Estimates, from a fitted model

For each compound: ML-estimated modulus of elasticity [GPa]; ML-estimated bulk modulus [GPa]; ML-estimated atomic volume Ω [Å³]
Ag2Ba2HfSe5 | 59 48.0 26
Zn0.99Ag0.01 | 104 67 15.2
NiSe2O5 | 69 42.5 13.4
Gd2LaO7Ta | 192 143 14.0
Sr8Ga26.88Si19.12 | 86 66 21
Hf3Fe2C4 | 282 221 11.7
Ir6Cd5Ge | 168 185 16.2
Mn0.1SiPd1.9 | 142 175 14.2
C2Sc [P6/mmm] | 152 126 11.3
Nb8.72Co4.28 | 180 202 15.5
Hf2.5Ni2Sn0.5 | 177 151 17.1
Zn0.06Pd0.94 | 136 186 14.8
C4Cr3NTi2 [Fm-3m] | 412 275 9.1
Ta0.2475Mo0.0825Fe0.45Al0.22 | 316 210 13.4
Zr0.95In0.05 | 96 91 23
Pt0.89Rh0.11 | 186 271 14.9
In1.2Pd2.8 | 131 150 16.1
NSiTi2 | 298 198 12.3
LaP2Zr2 | 164 101 21
Hf4Zr3Ti2W2C11 | 437 251 11.8
Ti0.885Cr0.1064Bi0.0056O0.0018 | 112 108 16.9
N2OTi2 | 241 197 11.1
Ag2.9Ba0.1Sn | 72 77 19.4
Pd0.99Au0.01 | 130 191 14.9
Mn0.08Ti0.92 | 110 109 17.0
Zr0.001Ta0.33Ti0.66V0.009C | 507 272 10.6
Ti0.66Ta0.33V0.01C0.25N0.75 | 455 313 10.1
Ta0.54Fe0.3478Zn0.0222Al0.09 | 238 214 15.1
C0.2Zr0.8N0.935 | 400 253 11.3
Cr4Se3 | 88 68 16.8
HoO10Pt3V | 160 164 12.0
Ti6AlSiTa4 [P63/mmc] | 193 149 16.8